Crystal & Space group & Functional & Largest longitudinal piezoelectric modulus d [pC/N] \\
\hline
monoclinic silver arsenide (Ag₃As₁₁) & Cm & ML-r2SCAN meta-GGA & 2.9 \\
rhombohedral MgAlSbSe & R3m & ML-r2SCAN+rVV10 and r2SCAN & 2.3 \\
Ba2MoO5 & P212121 & ML-r2SCAN+U and HSE06 & 6.6 \\
La3Sn6N11 & P4bm & ML-r2SCAN meta-GGA & 8.6 \\
monoclinic Ta₉Nb₃O₂₈F₄ & Cm & ML-r2SCAN meta-GGA & 3.0 \\
tetragonal KZnAsO₄ & I-4 & ML-r2SCAN meta-GGA & 13.5 \\
tetragonal Cu₂CaGeSe₄ & I-42m & ML-r2SCAN meta-GGA & 14.9 \\
monoclinic AgBe₂GaSe₂S₂ & Cm & ML-r2SCAN+rVV10 and r2SCAN & 2.5 \\
cubic lithium indium rhodium oxide (LiInRh₄O₈) & F-43m & ML-r2SCAN meta-GGA & 2.4 \\
tetragonal ScGa₂BAs₄ & I-42d & ML-r2SCAN+rVV10 and r2SCAN & 2.1 \\
tetragonal nickel aluminate & P4₁22 & ML-r2SCAN+U and HSE06 & 0.0 \\
monoclinic Gd₂GeSe₄ & P2₁ & ML-r2SCAN and HSE06 & 13.5 \\
cubic zirconium rhodium antimonide (ZrRhSb) & F-43m & ML-r2SCAN meta-GGA & 2.0 \\
TlYTeSe & R3m & ML-r2SCAN+rVV10 and r2SCAN & 6.3 \\
monoclinic Li₃SbSe₂O₂ & C2 & ML-r2SCAN+rVV10 and r2SCAN & 9.7 \\
monoclinic rubidium thallium sulfide (RbTlS₅) & Cm & ML-r2SCAN+rVV10 and r2SCAN & 29.0 \\